Surrogate-model predictions for real and hypothetical materials

| formula | space group | case | theory | result |
|---|---|---|---|---|
| PtNb$_{4}$C$_{2}$ | Cmcm, #63 | (001)-oriented surface | ML-RPBE | adsorption energy of atomic nitrogen at the GGA-RPBE level -1.99 eV |
| cubic SnTe(100) on tetragonal BaTiO$_{3}$(100) | - | - | ML-r2SCAN+rVV10 with HSE06 band edges | valence band lineup (SnTe measured from BaTiO$_{3}$) 3.41 eV |